Surrogate-model predictions

* Hf0.5Zr0.5O2 in hafnia's polar orthorhombic form, with Hf and Zr in alternate (001) planes, vacant Hf site with substitutional Li on the Hf site as its nearest neighbour: estimated HSE06 (remark: shallow levels aren't counted) -2/-3 ionization level above the VBM 1.91 eV